Estimated by a model fitted to DFT

ML-estimated r²SCAN+rVV10 run on Pm-3n W(100) grown on Fm-3m InTe(100) finished: ideal work of separation (W_sep) = 2.33 J/m²
ML-estimated r²SCAN+rVV10 run on F-43m YNiSb(110) grown on Cmce P(010) finished: ideal work of separation (W_sep) = 1.19 J/m²
ML-estimated r²SCAN+rVV10 run on Pm-3m YAg(110) grown on Pm-3m Pd3Sn(111) finished: ideal work of separation (W_sep) = 2.91 J/m²
ML-estimated r²SCAN+rVV10 run on Fm-3m ThN(100) grown on P-1 CaGe2O5(10-1) (remark: this method failed a lab check: work of separation) finished: ideal work of separation (W_sep) = 3.17 J/m²
ML-estimated r²SCAN+rVV10 run on I4/mcm CuAl2(101) grown on Pmc21 AlInN2(100) [wurtzite (11-20)] (remark: this method failed a lab check: work of separation) finished: ideal work of separation (W_sep) = 2.28 J/m²
ML-estimated r²SCAN+rVV10 run on Re(0001) coating on TiSi-terminated Ti5Si3(0001) (Mn5Si3 structure) (remark: this method has passed no lab check, and failed one on pairs that react) finished: separation work = 4.88 J/m²
ML-estimated r²SCAN+rVV10 run on I4/mcm Nb5Si3(110) on Cmc21 Si2N2O(110) (remark: this method failed a lab check: work of separation) finished: ideal work of separation (W_sep) = 2.91 J/m²
ML-estimated r²SCAN+rVV10 run on Pm-3m TbHg(111) grown on Pmc21 AlGaN2(110) [wurtzite (10-10)] (remark: this method failed a lab check: work of separation) finished: ideal work of separation (W_sep) = 2.41 J/m²
ML-estimated r²SCAN+rVV10 run on I4/mcm Ta2B(101) grown on P4/mmm PdHg(110) finished: ideal work of separation (W_sep) = 3.19 J/m²
ML-estimated r²SCAN+rVV10 run on Pm-3m ThRh3(100) grown on P-1 Nb2Se9(001) (remark: this method failed a lab check: work of separation) finished: ideal work of separation (W_sep) = 3.32 J/m²
ML-estimated r²SCAN+rVV10 run on P63/mmc CuScO2(11-22) grown on P-42m AgIn5Se8(001) finished: ideal work of separation (W_sep) = 1.1 J/m²
ML-estimated r²SCAN+rVV10 run on Hf(0001) coating on TiSi-terminated Ti5Si3(10−11) (Mn5Si3 structure) (remark: this method has passed no lab check, and failed one on pairs that react) finished: separation work = 3.55 J/m²
ML-estimated r²SCAN+rVV10 run on R3m NiS(02-21) grown on P213 PdGa(110) finished: ideal work of separation (W_sep) = 1.79 J/m²
ML-estimated r²SCAN+rVV10 run on P-6m2 TaN(11-20) on Pnma PdGe(101) finished: ideal work of separation (W_sep) = 2.8 J/m²
ML-estimated r²SCAN+rVV10 run on Fm-3m Co2FeAl(100) grown on I4/mmm SrO2(001) (remark: this method failed a lab check: work of separation) finished: ideal work of separation (W_sep) = 3.34 J/m²
ML-estimated r²SCAN+rVV10 run on Pm-3m LaZn(100) on Fm-3m CaS(100) (remark: this method failed a lab check: work of separation) finished: ideal work of separation (W_sep) = 0.88 J/m²